Machine-learning estimates for materials that may not exist

[ML-r²SCAN] SiGe (001)/Pt₂Ge interface: interface energy = -0.21 J/m²
[ML-HSE06 with spin–orbit coupling] In₀.₄₃₇₅Al₀.₅₆₂₅As₀.₅₆₂₅P₀.₄₃₇₅–Ge heterointerface on InP(001) (remark: this method failed a lab check): electron barrier from the first layer into the second = -0.55 eV
[ML-DD-RSH-CAM] C20H8S2 (P21/c), interstitial H (remark: further charges may be stable): transition level above valence band (0/-1) = 2.60 eV
[ML-r2SCAN with HSE06 band edges] Si (111)/ZrVSi interface (remark: this method failed a lab check): electron barrier = 0.35 eV